# Output of a DFT surrogate for possibly hypothetical materials

| Crystal | Space group | System | Functional | Remark | Result |
|---|---|---|---|---|---|
| Fe2Hf | P42/mcm | Fe and Hf on each other's sites, charge: 0 | ML-DFT-r2SCAN | - | energy to exchange two nearby atoms 2.21 eV |
| Sr3Si6O9N4 | P3 | - | ML-DFT-HSE06 | - | electronic permittivity 2.91 |
| RhFe2 | C2/m | (20-1) facet | ML-DFT-r2SCAN | - | work function 4.34 eV |
| amorphous SrO-doped SiO2 (8 mol% SrO) | - | - | ML-DFT-r2SCAN | a learned potential made the glass | predicted gap with tail states 4.56 eV |
| CaPb3/SiGe (110) stack | - | - | ML-r2SCAN with HSE06 band edges | this method failed a lab check | electron barrier 0.79 eV |
| Mn3Rh3O11 | Pn-3 | (221) facet | ML-DFT-r2SCAN | - | surface energy 1.51 J/m2 |
| AgNa5P2 | Pmn21 | - | ML-DFT-r2SCAN | - | hole mass 1.30 m_e |
| Mg2Ca5GeO9 | R-3m | - | ML-DFT-r2SCAN | - | hole mass 2.44 m_e |